Surrogate-model predictions

According to ML-estimated hybrid DFT (HSE06), a C substitutional on N neighboring a Zr substitutional on Ga in alpha-gallium nitride has a binding energy (positive if they attract) (Fermi level at the valence band's top) of -0.28 eV.
At the ML-hybrid DFT (HSE06) level, As at a substitutional site neighboring Au at a substitutional site in diamond-cubic germanium shows a binding energy (positive if they attract) (As_Ge(+1) + Au_Ge(-1) → As_Ge–Au_Ge(0)) of 0.69 eV.
At the ML-hybrid DFT (HSE06) level, a Mo substitutional on Ga neighboring a Te substitutional on O in beta-gallium oxide (C2/m, No. 12) shows a binding energy (positive if they attract) (Mo_Ga(+3) + Te_O(+4) → Mo_Ga–Te_O(+7)) of -2.46 eV.
At the estimated hybrid DFT (HSE06) level, a F substitutional on S neighboring a Mo substitutional on W in 2H-tungsten disulfide shows a binding energy (positive if they attract) (between neutral defects) of 0.06 eV.
At the ML-hybrid DFT (HSE06) level, Ge on Zr's site next to Zn on Zr's site in monoclinic ZrO2 (P21/c) shows a binding energy (positive if they attract) (Ge_Zr(+1) + Zn_Zr(0) → Ge_Zr–Zn_Zr(+1)) of 0.7 eV.
At the ML-predicted hybrid DFT (HSE06) level, a Hf substitutional on Zn neighboring a Sc substitutional on Ga in monoclinic IGZO (InGaZnO₄) (P2/m, No. 10) (atomically ordered alloy) shows a binding energy (positive if they attract) (between neutral defects) of 0.14 eV.
According to surrogate hybrid DFT (HSE06), Cu on Si's site next to P on Si's site in alpha-quartz SiO2 (P3221) has a binding energy (positive if they attract) (Fermi level at mid-gap) of 2.44 eV.
At the ML-estimated hybrid DFT (HSE06) level, a Be substitutional on Al neighboring a W substitutional on Al in wurtzite aluminum nitride (P6₃mc, No. 186) shows a binding energy (positive if they attract) (Be_Al(-1) + W_Al(+1) → Be_Al–W_Al(0)) of 0.63 eV.
At the ML-hybrid DFT (HSE06) level, a Cu substitutional on Si neighboring a Ga substitutional on C in 4H-silicon carbide (P6₃mc, No. 186) shows a binding energy (positive if they attract) (Cu_Si(-1) + Ga_C(-1) → Cu_Si–Ga_C(-2)) of 1.16 eV.
At the estimated hybrid DFT (HSE06) level, an In substitutional on Ti neighboring a Zn substitutional on Sr in antiferrodistortive strontium titanate shows a binding energy (positive if they attract) (between neutral defects) of 0.23 eV.
At the ML-predicted hybrid DFT (HSE06) level, an Y substitutional on Si neighboring the N vacancy in β-silicon nitride shows a binding energy (positive if they attract) (Y_Si(-1) + v_N(+3) → Y_Si–v_N(+2)) of 4.15 eV.
According to ML-hybrid DFT (HSE06), Li on Ga's site next to interstitial Li in zinc-blende GaAs (F-43m) has a binding energy (positive if they attract) (Fermi level at the conduction band's bottom) of 0.97 eV.
At the estimated hybrid DFT (HSE06) level, a N substitutional on O neighboring interstitial Li in corundum (alumina) shows a binding energy (positive if they attract) (N_O(0) + Li_i(+1) → N_O–Li_i(+1)) of 0.15 eV.
At the ML-estimated hybrid DFT (HSE06) level, a Mg substitutional on Sn neighboring interstitial N in rutile tin dioxide (P4₂/mnm, No. 136) shows a binding energy (positive if they attract) (between neutral defects) of 4.01 eV.
According to surrogate hybrid DFT (HSE06), interstitial F next to interstitial Na in diamond cubic Si (Fd-3m) has a binding energy (positive if they attract) (F_i(+1) + Na_i(+1) → F_i–Na_i(+2)) of -0.15 eV.
According to ML-predicted hybrid DFT (HSE06), a Ba substitutional on Ge neighboring a Fe substitutional on Ge in tetragonal germanium dioxide has a binding energy (positive if they attract) (Fermi level at mid-gap) of 0.22 eV.